| Crystal | Symmetry | System | Functional | Remark | Result |
|---|---|---|---|---|---|
| cubic Si(110)/cubic MgSe(100) heterojunction | - | - | ML-r²SCAN+rVV10 with HSE06 band edges | - | valence-band offset (film minus the substrate) 1.5 eV |
| non-crystalline GeSiSeS (atomic ratio Ge:Si:Se:S = 28:11:43:18) | - | - | ML-r²SCAN+rVV10 | a learned potential made the glass | elastic modulus (E) 19 GPa |
| GaYO3 | Pnma | - | ML-r²SCAN+U | - | enthalpy of formation -3.1 eV/atom |
| BaAs2O6 | P-31m | As interstitial (As_i) | ML-r²SCAN with HSE06 band edges | further charges may be stable | acceptor ionization energy (0/-1) 4.6 eV |
| InAs2Se3 | C2/m | (10-1) surface | an ML model of the study of adsorption in HSE06+D4 (starting from r²SCAN+rVV10's structures) | - | ΔE_ads(CO) at the HSE06-D4 level -0.2 eV |
| FeNaSiBO6(10-2) | P-1 | - | ML-r2SCAN meta-GGA | - | ionization energy 6.3 eV |
| Al31BN32 | P-43m | - | ML-r2SCAN meta-GGA | - | ε_elec from r2SCAN 4.2 |
| germanium | P63/mmc | interstitial Cu atom (Cu_i) | ML-HSE06 hybrid DFT | further charges may be stable | (+1/0) level relative to the valence band maximum 0.5 eV |
| Bi2HgTa5(001) | P4/mmm | - | ML-r2SCAN meta-GGA | - | surface energy per unit area 0.1 J m-2 |
| Mg2KTe4Si8O24(101) | P2 | - | ML-r2SCAN meta-GGA | - | ionization energy 5.2 eV |
| Hf4PoTeN4 | I4mm | - | ML-r2SCAN meta-GGA | - | estimated E_gap 0.6 eV |
| crystalline IrMo on an amorphous SiO2 substrate | - | - | ML-r2SCAN meta-GGA | a learned potential made the glass; this method failed a lab check | eWF 4.6 eV |
| amorphous Y2O3 in contact with ML WS2 | - | - | ML-r²SCAN with hybrid band edges | a learned potential made the glass; this method failed a lab check | conduction-band offset (insulator minus the semiconductor) 3.1 eV |
| Pt2Pd21Cu(11-20) | P63/mmc | - | ML-r2SCAN meta-GGA | - | surface energy per unit area 1.7 J m-2 |
| W4PoTe11O48 | P-1 | - | ML-r2SCAN meta-GGA | - | ε_elec from r2SCAN 4.9 |
| Co3W | P63/mmc | neutral Co vacancy defect (Vac_Co), Co-rich | ML-r2SCAN meta-GGA | - | ΔEf 2.1 eV |